Machine-learning estimates, not calculations

Calculations on cubic Mo3Ga(111) on hexagonal Sc2O2S(0001) with ML-estimated r2SCAN+rVV10 (remark: this method failed a lab check: work of separation) yield a W_sep of 1.89 J m-2.

Calculations on C2/m NbSb2(20-1) on Fm-3m InTe(110) with ML-estimated r2SCAN+rVV10 yield a W_sep of 0.81 J m-2.